These calculated values have been blurred a little, so none is exact

| formula | space group | case | functional | Eb (Sc_Hf (q = -1) + Sn_Hf (q = -2) -> (Sc_Hf-Sn_Hf) (q = -3), > 0 is attractive) [eV] |
|---|---|---|---|---|
| monoclinic hafnium dioxide | P2₁/c | Sc_Hf-Sn_Hf | approximate HSE | -0.3 |